formula & symmetry & theory & spin splitting ΔE$_{VB}$ [meV] \\
\hline
LaZnB$_{11}$O$_{19}$ & P6$_3$mc, #186 & ML-r2SCAN + SOC & 0.0 \\